Estimates only: a machine-learned model predicted what each named method would give, and no value below is a calculation or measurement. Some random noise has been added.

Result for the Ga_Si substitutional defect at the plane of contact between La and Si(111) (remark: an idealized interface), ML-estimated r2SCAN level, minimum segregation energy (interface minus semiconductor interior, at the most favourable site): -0.82 eV.
The ML-estimated HSE06 result for the neutral binding energy (referenced to the two isolated neutral defects, positive if pairing is favoured) of the Ni interstitial and one C atom in an interstitial position side by side in silicon is about 1.3 eV.
For the defect binding energy (pair and separate parts all uncharged, positive means bound) of an extra Pt atom between lattice sites paired with Ba on the In sublattice at nearest-neighbour distance in zinc-blende InP, ML-estimated HSE06 yields 1.9 eV.
ML-estimated HSE06 predicts the interstitial trapping energy (energy before capture minus energy after, neutral charge states throughout) for an interstitial Mo atom bound to a monovacancy with two Ge substituted in its first shell in Si to be about 3.1 eV.
The entry for Sc at an interstitial site paired with an extra S atom between lattice sites at nearest-neighbour distance in zinc-blende ZnTe (remark: all defects neutral) records the ML-estimated HSE06 pair binding energy as 2.01 eV.
Turning to the Cr(110)/YSi(111) (CrB structure) boundary decorated with 1.3e15 atoms/cm² of B (remark: not checked against measurements), the ML-estimated r2SCAN work of separation after relaxation amounts to about 2.90 J/m².
ML-estimated HSE06 puts the binding energy for the first-neighbour pair formed by the Na_i defect and the Ge_In substitutional defect in crystalline InGaZnO4, with Ga and Zn ordered in rows (remark: all defects neutral) at 0.3 eV.
In the ML-estimated r2SCAN+rVV10 description of the Nb(110)/TiN(001) (rock salt structure) interface with 1.0e15 B atoms per square centimetre (remark: this method has passed no lab check, and failed one on pairs that react), the relaxed film-substrate work of separation is 2.7 J/m².
Modelling the first-neighbour pair formed by the O_i defect and interstitial Cr in β-Si3N4 with ML-estimated HSE06, one finds that the association energy (energy released on pairing, with all species neutral) is 5.6 eV.
At the ML-estimated r2SCAN+rVV10 level, the interfacial work of separation (both surfaces relaxed, impurity retained by the one that binds it more strongly) for the Cu(111)/X1 oxyorthosilicate-type La2SiO5(100) interface after the addition of Mn at a coverage of 1/4 ML (remark: this method failed a lab check: a work of adhesion's change between two substrates) is about 1.6 J/m2.
With the ML-estimated r2SCAN functional, the impurity-modified work of separation for an interface holding 2.6e14 atoms/cm² of Cr between Mo(110) and ZrO2(210) (polar orthorhombic hafnia structure) (remark: not checked against measurements) works out to 1.8 J/m2.
ML-estimated r2SCAN relaxed separation work (lower of the values for leaving the impurity on the film or on the substrate) for CuPd(110) in contact with anti-anatase-type Mo2N(001) across an interface containing 8.3 atoms of B per square nanometre (remark: not checked against measurements): 2.6 J/m2.
This section concerns a dopant-vacancy complex of composition Se2S2V in silicon, whose full dissociation energy (cost of separating the cluster into a vacancy and individual dopants, all neutral) in ML-estimated HSE06 is 10.9 eV.
